Machine-learning estimates, not calculations

[estimated r²SCAN+rVV10] Ru5Si3 (100) with a Ti3SiC2 (0001) overlayer: work of separation (WoS) = 5.2 J/m2